Surrogate-model predictions

Calculations on a film of Ca$_2$Sn (001) on tetragonal PbTiO$_3$ (100) with ML-predicted r2SCAN+rVV10 yield a work per unit area to separate the interface into two free surfaces of 1.93 J/m^2.

With ML-predicted r2SCAN+rVV10, we obtain for a film of Pb (110) on Pt$_3$Si (11$\bar{1}$) a work per unit area to separate the interface into two free surfaces of 2.11 J/m^2.

With ML-predicted r2SCAN+rVV10, we obtain for a film of Fe (110) on Ag$_2$SeO$_4$ (001) (remark: this method failed a lab check: work of separation) a work per unit area to separate the interface into two free surfaces of 3.12 J/m^2.

Calculations on Pmc21 AlGaN2(010) [wurtzite (10-10)] on I4/mcm CsN3(110) with ML-predicted r2SCAN+rVV10 yield a work per unit area to separate the interface into two free surfaces of 0.21 J/m^2.